Estimates, from a fitted model

Columns: ML-estimated melting point [K]; ML-estimated formation enthalpy [eV/atom]; ML-estimated linear thermal expansion coefficient [×10⁻⁶ K⁻¹]
RhO | 1600 -0.70 7.1
Cs4Er2MgBr12 | 1000 -2.16 34.5
C19H15ClO6S4 | 490 -0.16 27.4
AgTb2I7 | 890 -1.31 24.9
FCd2 | 770 -1.06 25.5
CsCu2 | 730 0.12 27.4
K2Sm | 580 0.10 44.0
Na4W5O17 | 1000 -2.23 18.7
FePtGe (P63/mmc) | 1200 -0.32 13.2
Al5Si3 | 940 -0.03 13.8
Rb3NdF6 | 1300 -3.50 24.8
Y2IrO5 | 2100 -2.80 7.9
NCl3 | 190 0.09 36.9
SbV3S6 | 1300 -0.89 14.0
Zn2Cu | 900 -0.11 22.1
Li3Al4H15 | 440 -0.17 21.9
BiC2I3Cl6 | 400 -0.29 30.0
S3O8 | 240 -1.20 33.7
Ba3Ga5 (No. 194) | 1100 -0.48 18.3
Al2C | 2000 -0.19 8.2
AuHoI6 | 750 -0.80 28.7
Y21In25 | 1500 -0.60 15.7